- Ca2PdCu2Ga3 in Cm: ML-r²SCAN (remark: probably metallic, and in good metals electrons carry most of the heat) κ_ph,min 0.713 W/(m K)
- Zr6Ge7Ga16 in Fm-3m: ML-r²SCAN E_form (SOC) -0.27 eV atom⁻¹
- LaZn2PtO6 in I41/acd: ML-r²SCAN atomization energy per atom 4.70 eV atom⁻¹
- glassy Ge11S70Sb19: ML-r2SCAN+rVV10 (remark: a learned potential made the glass) CN_avg 2.4
- Tl6HgPb3Cl12 in R-3m: ML-r2SCAN+rVV10 hole effective mass along c 1.33 m_0
- Yb3Ag2 in R-3: ML-r²SCAN resistivity × MFP along the best axis 24.1 ×10⁻¹⁶ Ω m²
- NdAgAs2 in P4/nmm: ML-r²SCAN theoretical density 7.67 g cm⁻³
- MnCoIrSi in C2: ML-r²SCAN atomization energy per atom 5.41 eV atom⁻¹